Task: estimate the ML-r2SCAN meta-GGA result for Ca3HfSi2O9 (P-1) (remark: without LO-TO splitting).
Answer: highest optical phonon frequency at Γ 1039 cm-1

Task: estimate the ML-r2SCAN meta-GGA result for ordered NiGa<sub>0.75</sub>Al<sub>0.25</sub> (P4/mmm).
Answer: estimated bandgap energy 0.00 eV

Q: What does ML-r2SCAN with HSE06 band edges give for a TiAl<sub>3</sub>/InGaP<sub>2</sub>(001) stack (remark: this method failed a lab check)?
A: The barrier height Φ<sub>Bn</sub> is 0.64 eV.

Task: estimate the ML-HSE06 hybrid DFT result for the (0 0 1) facet of ScErO<sub>3</sub> (Pnma) (from the bulk band edges) (remark: 4f levels left out).
Answer: VBM depth below vacuum 6.62 eV

Q: What does ML-r2SCAN meta-GGA give for Sc3F4Pd4 (P4/mmm)?
A: The modulus of rigidity is 39.2 GPa.

Task: estimate the ML-r2SCAN meta-GGA result for amorphous Hf–Ti–La–O (28 at.% Hf, 3 at.% Ti, 2.7 at.% La and 66.2 at.% O) (remark: a learned potential made the glass).
Answer: static relative permittivity 20.3

Q: What does ML-HSE06 hybrid DFT give for K4SrPbO6 (Pnc2)?
A: The estimated bandgap energy is 2.72 eV.

Task: estimate the ML-r2SCAN meta-GGA result for (Ra,Ti)O<sub>x</sub>-inserted amorphous SiO<sub>2</sub>/HfO<sub>2</sub> (inserted cations: 75% Ra, 25% Ti) (remark: a learned potential made the glass; this method failed a lab check; the HfO2 is largely crystalline).
Answer: shift in threshold voltage -0.930 V

Q: What does ML-r2SCAN+rVV10 with HSE06 band edges give for fluorine on the chlorine site (F<sub>Cl</sub>) in Nb<sub>2</sub>Cs<sub>5</sub>S<sub>4</sub>Cl<sub>9</sub> (Immm) (remark: further charges may be stable)?
A: The transition level ε(0/1+) measured from the VBM is 0.22 eV.

Q: What does ML-r2SCAN+rVV10 with HSE06 band edges give for the F-43m BN(110)/P4<sub>2</sub>/mbc PdSe(001) heterojunction?
A: The valence-band edge of BN above that of PdSe is -2.08 eV.

Task: estimate the ML-r2SCAN+D3 result for glassy Si<sub>5</sub>As<sub>19</sub>Te<sub>71</sub>S<sub>5</sub> (at.%) (remark: a learned potential made the glass).
Answer: estimated band gap E<sub>g</sub> excluding band-tail states 1.00 eV

Task: estimate the ML-r2SCAN meta-GGA result for Nb<sub>2</sub>Y<sub>2</sub>N<sub>3</sub> (C2/m).
Answer: plasma frequency 3.05 eV

Task: estimate the ML-r2SCAN meta-GGA result for GeClF (P213).
Answer: bulk elastic modulus 10.2 GPa

Q: What does ML-r2SCAN meta-GGA give for InSnAsO6 (P-31c)?
A: The bulk elastic modulus is 188 GPa.

Q: What does ML-r2SCAN+U give for CrNiF<sub>6</sub> (R-3) (calculated at 300 K)?
A: The isotopically pure lattice thermal conductivity is 8.6 W/mK.

Q: What does ML-r2SCAN+rVV10 give for the (0 2 1) facet of Al<sub>2</sub>Th<sub>2</sub>Cs<sub>4</sub>S<sub>11</sub> (Cmce)?
A: The γ<sub>surf</sub> is 0.33 J m⁻².

Task: estimate the ML-r2SCAN+rVV10 result for glassy (TiO<sub>2</sub>)<sub>0.5</sub>(GeO<sub>2</sub>)<sub>0.436</sub>(Nb<sub>2</sub>O<sub>5</sub>)<sub>0.064</sub> (remark: a learned potential made the glass).
Answer: formation energy -2.58 eV/atom

Q: What does ML-r2SCAN meta-GGA give for the (1 1 2) facet of GaCoV<sub>2</sub> (Immm)?
A: The E<sub>ads</sub>(S) from r2SCAN is -3.02 eV.

Task: estimate the ML-r2SCAN+rVV10 result for glassy (Ga<sub>2</sub>O<sub>3</sub>)<sub>0.88</sub>(La<sub>2</sub>O<sub>3</sub>)<sub>0.12</sub> (remark: a learned potential made the glass).
Answer: mass density 5.38 g/cc

Task: estimate the ML-r2SCAN with HSE06's shift result for glassy As<sub>16</sub>Se<sub>76</sub>S<sub>8</sub> (at.%) (remark: a learned potential made the glass; this method failed a lab check).
Answer: estimated Tauc gap 1.52 eV

Q: What does ML-RPBE give for the (2 0 -1) facet of CoNb<sub>2</sub>Ge<sub>2</sub> (C2/m)?
A: The RPBE adsorption energy of Cl is -1.45 eV.

Q: What does ML-r2SCAN+rVV10 give for LaCuNaSe<sub>3</sub> (P2<sub>1</sub>/m)?
A: The estimated bandgap energy is 0.00 eV.

Q: What does ML-r2SCAN meta-GGA give for Nb3Te on α-Ga2O3(0001)?
A: The interface energy is -1.13 J m⁻².

Q: What does an ML model of the study of a defect (r2SCAN, against HSE06's band edges) give for a nitrogen interstitial defect (N<sub>i</sub>) in scandium tantalate (P2/c) (remark: further charges may be stable)?
A: The defect formation energy at mid-gap under the most favorable growth conditions is 5.51 eV.